Estimated by a model fitted to DFT

- Fm-3m Pt(111) on P63/m Nb3Te4(10-10): ML-estimated r2SCAN+rVV10 work of separation per unit area 2.16 J m-2
- monoclinic TiO(201) on an orthorhombic BaZnF4(010) substrate: ML-estimated r2SCAN+rVV10 (remark: this method failed a lab check: work of separation) work of separation per unit area 1.09 J m-2